Output of a DFT surrogate for known or invented materials (not simulated directly)

Calculations on MnCo10Se7Cl42F12 (space group C2/c) with ML-GW (G0W0 from r2SCAN) yield an estimated bandgap energy of 2.81 eV. Calculations on K16Se7S (space group P43212) with ML-HSEsol yield an estimated bandgap energy of 2.89 eV. With ML-HSE06 hybrid DFT, we obtain for Sc6TeO12 (space group R-3) an estimated bandgap energy of 5.36 eV. Calculations on the lanthanum palladium bismuth oxide LaPdBiO (space group P4/nmm) with ML-HSE06 hybrid DFT yield an estimated bandgap energy of 0.00 eV. Calculations on LiTaTeO6 (space group R3) with ML-HSE06 hybrid DFT yield an estimated bandgap energy of 4.29 eV. With ML-GW (G0W0 from r2SCAN), we obtain for Ca6N3HBr2 (space group P-3m1) an estimated bandgap energy of 3.91 eV. With ML-HSE06 hybrid DFT, we obtain for ScSr(PO4)2 (space group C2/m) an estimated bandgap energy of 0.11 eV. With ML-HSE06 hybrid DFT, we obtain for BiCr2O8(AsO2) (space group C2/m) an estimated bandgap energy of 3.25 eV. Calculations on Cu2Au6Al intermetallic (space group C2/m) with ML-HSE06 hybrid DFT yield an estimated bandgap energy of 0.00 eV. With ML-HSE06 hybrid DFT, we obtain for C15H15ClO6 (space group R3) an estimated bandgap energy of 4.53 eV. Calculations on HfNH (space group P-6m2) with ML-HSE06 with spin-orbit coupling yield an estimated bandgap energy of 1.47 eV. Calculations on KGdW2O8 (space group C2/c) with ML-HSE06 hybrid DFT yield an estimated bandgap energy of 5.18 eV. With ML-HSE06 hybrid DFT, we obtain for CuCo(SO4)2 (space group P21/c) an estimated bandgap energy of 3.19 eV. With ML-HSE06 hybrid DFT, we obtain for SrCeGe2O7 (space group C2) an estimated bandgap energy of 4.14 eV. With ML-HSE06 hybrid DFT, we obtain for the francium silver copper chloride FrAgCu2Cl4 (space group I222) an estimated bandgap energy of 3.58 eV. With ML-HSE06 hybrid DFT, we obtain for the silver zinc aluminum oxide AgZnAlO3 (space group P4/nmm) an estimated bandgap energy of 1.93 eV. Calculations on CsKLiBiO3 (space group P21/m) with ML-HSE06 hybrid DFT yield an estimated bandgap energy of 3.98 eV. With ML-HSE06 hybrid DFT, we obtain for SnP3IrPd (space group Cmmm) an estimated bandgap energy of 0.00 eV. Calculations on the lithium strontium palladium oxide LiSr3PdO6 (space group R-3c) with ML-HSE06 hybrid DFT yield an estimated bandgap energy of 0.00 eV. Calculations on KPaF6 (space group R-3m) with ML-HSE06 hybrid DFT yield an estimated bandgap energy of 6.70 eV. Calculations on Ba2LaWO6 (space group P21/c) with ML-HSE06 hybrid DFT yield an estimated bandgap energy of 0.99 eV. With ML-HSE06 hybrid DFT, we obtain for Rb6Li3Zn2Br10Cl3 (space group C2/m) an estimated bandgap energy of 5.10 eV. Calculations on DyZr3NbSnS8O4 (space group P-1) with ML-DD-RSH-CAM with spin-orbit coupling (remark: 4f levels left out) yield an estimated bandgap energy of 1.99 eV. With ML-DD-r2SCANH, we obtain for Mg3CdNi3HgO8 (space group Pmn21) an estimated bandgap energy of 2.23 eV.